{"compound": "BaCaFe2O4", "space_group": "R-3m", "method": "ML-r2SCAN+U and HSE06", "ionic part of the relative permittivity": 11.8}
{"compound": "BRhS3", "space_group": "R3m", "method": "ML-optB88-vdW", "ρ_calc [g/cc]": 4.24}
{"compound": "Co5Pu3", "space_group": "I4/mcm", "system": "neutral Pu vacancy, Pu-rich", "method": "ML-r2SCAN", "variation of the total magnetic moment [μ_B]": -4.12}
{"compound": "La5Tc2O12", "space_group": "C2/m", "method": "ML-r2SCAN", "electron polaron binding energy [meV]": 241}